These calculated values have been blurred a little, so none is exact

crystal; symmetry; case; method; (2-/0) transition level above the valence band [eV]
monoclinic HfO2; P21/c; F on O's site next to La on Hf's site; approximate HSE06; 5.52